Machine-learning estimates, not calculations

With ML-estimated r2SCAN+rVV10, we obtain for CuAlSe2(110) with a NbIr(100) overlayer (remark: this method failed a lab check: work of separation) a W_sep of 2.56 J m⁻².

With ML-estimated r2SCAN+rVV10, we obtain for HfB2(10-11) with a PtSn2(110) overlayer a W_sep of 2.17 J m⁻².

With ML-estimated r2SCAN+rVV10, we obtain for Al2TiO5(010) with a LaMg(110) overlayer (remark: this method failed a lab check: work of separation) a W_sep of 1.55 J m⁻².

Calculations on AlInP2(100) [zincblende (110)] with an AgCoO2(10-10) overlayer with ML-estimated r2SCAN+rVV10 yield a W_sep of 1.37 J m⁻².

With ML-estimated r2SCAN+rVV10, we obtain for Ir(111) on Re-ended ReB2(0001) (rhenium diboride structure) (remark: this method has passed no lab check, and failed one on pairs that react) a W_sep of 5.6 J m⁻².

With ML-estimated r2SCAN+rVV10, we obtain for Ti5Si3(0001) with a Nb3Ge(111) overlayer a W_sep of 4.43 J m⁻².

Calculations on MgAg(110) with a NbIr3(110) overlayer with ML-estimated r2SCAN+rVV10 yield a W_sep of 3.8 J m⁻².

With ML-estimated r2SCAN+rVV10, we obtain for ScNi2(100) with a Mo5Si3(100) overlayer a W_sep of 4.34 J m⁻².

With ML-estimated r2SCAN+rVV10, we obtain for Pt3Sn(111) bonded to Si-terminated caesium chloride-type RuSi(111) (remark: this method has passed no lab check, and failed one on pairs that react) a W_sep of 3.26 J m⁻².

Calculations on P-6m2 NbN(10-11) on P-3m1 SrMg2As2(0001) with ML-estimated r2SCAN+rVV10 (remark: this method failed a lab check: work of separation) yield a W_sep of 2.12 J m⁻².

Calculations on KI(100) with a BaAg5(0001) overlayer with ML-estimated r2SCAN+rVV10 (remark: this method failed a lab check: work of separation) yield a W_sep of 0.41 J m⁻².

With ML-estimated r2SCAN+rVV10, we obtain for ZrOS(110) with a HfGeTe4(010) overlayer a W_sep of 0.32 J m⁻².

With ML-estimated r2SCAN+rVV10, we obtain for SrGa2Te4(010) with a Nb4O5(201) overlayer (remark: this method failed a lab check: work of separation) a W_sep of 1.09 J m⁻².

With ML-estimated r2SCAN+rVV10, we obtain for NbGa3(112) with a Hf3Te2(001) overlayer a W_sep of 0.92 J m⁻².

With ML-estimated r2SCAN+rVV10, we obtain for I4/mmm TaNi2(001) on Pnma Sr3SiO(010) (remark: this method failed a lab check: work of separation) a W_sep of 1.67 J m⁻².

Calculations on Ge(100) with a Ru5Si3(010) overlayer with ML-estimated r2SCAN+rVV10 (remark: this method failed a lab check: work of separation) yield a W_sep of 3.41 J m⁻².

With ML-estimated r2SCAN+rVV10, we obtain for CaCl2(010) with a TbHg(110) overlayer (remark: this method failed a lab check: work of separation) a W_sep of 0.54 J m⁻².

Calculations on LuMg(110) with a BaNbO3(110) overlayer with ML-estimated r2SCAN+rVV10 yield a W_sep of 2.05 J m⁻².

With ML-estimated r2SCAN+rVV10, we obtain for SnO(001) with a Cu2CdSiTe4(001) overlayer a W_sep of 0.4 J m⁻².

Calculations on ZrB2(0001) with a Pd2Si(0001) overlayer with ML-estimated r2SCAN+rVV10 yield a W_sep of 4.62 J m⁻².

Calculations on TbAsO4(100) with a ScVO4(100) overlayer with ML-estimated r2SCAN+rVV10 yield a W_sep of 1.72 J m⁻².

With ML-estimated r2SCAN+rVV10, we obtain for c-BN(110) with a TiAl3(101) overlayer (remark: this method failed a lab check: work of separation) a W_sep of 2.43 J m⁻².

With ML-estimated r2SCAN+rVV10, we obtain for NbAu2(10-11) with a Ti2InN(0001) overlayer a W_sep of 4.56 J m⁻².

Calculations on LiTl(110) with a Rh2P(110) overlayer with ML-estimated r2SCAN+rVV10 yield a W_sep of 2.23 J m⁻².